Estimates for ideal, clean interfaces

formula, method, remark, work of separation per unit area [J/m^2]
trigonal CaMg2N2(0001) with a cubic ZnGa2O4(100) overlayer, ML-estimated r2SCAN+rVV10, -, 1.69
Fm-3m Rh(111) on P63/mmc Na3As(0001), ML-estimated r2SCAN+rVV10, this method failed a lab check: work of separation, 1.47